Surrogate-model predictions

[estimated r²SCAN+rVV10] P42/mnm SnO2(101) on Fm-3m Rb2O(111): work of separation (WoS) = 0.79 J/m^2
[estimated r²SCAN+rVV10] hexagonal ZrNi3 (0001) covered by cubic Rh (111): work of separation (WoS) = 5.22 J/m^2